Within ML-hybrid DFT (HSE06), the ZnPtF$_{6}$ (3$\bar{1}$$\bar{2}$1) surface (R$\bar{3}$) (from the bulk band edges) is found to have an E$_{vac}$ − E$_{VBM}$ of 10.52 eV.
the BaZnF$_{4}$ (112) surface (I4$_{1}$/a) (from the bulk band edges) was studied in ML-DFT (r2SCAN), where its E$_{vac}$ − E$_{VBM}$ equals 8.45 eV.
the ordered CaSi$_{0.125}$Sn$_{0.875}$NiO$_{4}$ (100) surface (Pmmn) (from the bulk band edges) was studied in ML-hybrid DFT (HSE06), where its E$_{vac}$ − E$_{VBM}$ equals 6.16 eV.
Within ML-r2SCAN+rVV10, the ZnTl$_{2}$S$_{4}$ (110) surface (I$\bar{4}$) (from the bulk band edges) is found to have an E$_{vac}$ − E$_{VBM}$ of 6.36 eV.
Within ML-DFT (r2SCAN), the TiGeF$_{6}$ (1$\bar{1}$0) surface (P$\bar{1}$) (from the bulk band edges) is found to have an E$_{vac}$ − E$_{VBM}$ of 8.23 eV.
Within ML-DFT (r2SCAN), the (001) surface plane of Nd₂US₅ (Pnma, No. 62) (from the bulk band edges) (remark: 4f levels left out) is found to have an E$_{vac}$ − E$_{VBM}$ of 5.21 eV.
the MgCO$_{3}$·5H$_{2}$O (001) surface (P$\bar{1}$) (from the bulk band edges) was studied in ML-hybrid DFT (HSE06), where its E$_{vac}$ − E$_{VBM}$ equals 7.45 eV.
Within ML-DFT (r2SCAN), the Sr$_{2}$ZrGeO$_{6}$ (111) surface (Fm$\bar{3}$m) (from the bulk band edges) is found to have an E$_{vac}$ − E$_{VBM}$ of 4.87 eV.
Within ML-r2SCAN+rVV10, the PbCl2-type EuCl$_{2}$ (100) surface (from the bulk band edges) is found to have an E$_{vac}$ − E$_{VBM}$ of 4.27 eV.
Within ML-hybrid DFT (HSE06), the (10-10) surface of Sr5As3H (P63/mcm) (from the bulk band edges) is found to have an E$_{vac}$ − E$_{VBM}$ of 4.10 eV.
The (100) surface of Be2Zn6CdHg3S12 (P-43m) (from the bulk band edges) was studied in ML-hybrid DFT (HSE06), where its E$_{vac}$ − E$_{VBM}$ equals 6.23 eV.
the NaNdSe$_{2}$ (0001) surface (R$\bar{3}$m) (from the bulk band edges) was studied in ML-hybrid DFT (HSE06) (remark: 4f levels left out), where its E$_{vac}$ − E$_{VBM}$ equals 4.05 eV.
Within ML-DFT (r2SCAN), the InF$_{3}$ (310) surface (P4/mbm) (from the bulk band edges) is found to have an E$_{vac}$ − E$_{VBM}$ of 11.06 eV.
the Ag$_{2}$CuPO$_{4}$ (001) surface (P2$_{1}$/c) (from the bulk band edges) was studied in ML-hybrid DFT (HSE06), where its E$_{vac}$ − E$_{VBM}$ equals 6.04 eV.
the Li$_{8}$Sb$_{2}$Te (105) surface (Immm) (from the bulk band edges) was studied in ML-DFT (r2SCAN), where its E$_{vac}$ − E$_{VBM}$ equals 3.59 eV.
Within ML-hybrid DFT (HSE06), the Ba$_{4}$InPaO$_{8}$ (111) surface (Cmmm) (from the bulk band edges) is found to have an E$_{vac}$ − E$_{VBM}$ of 4.50 eV.